* Ti2AlN(0001) [P63/mmc]/MoTe2(0001) [P63/mmc] interface: ML-r2SCAN+rVV10 with HSE06 band edges (remark: this method failed a lab check) barrier height Φ_Bn 0.41 eV
* NiAs(10-11) [P63/mmc]/LaAsTe(101) [Pnma] interface: ML-r2SCAN+rVV10 with HSE06 band edges (remark: this method failed a lab check) barrier height Φ_Bn 0.24 eV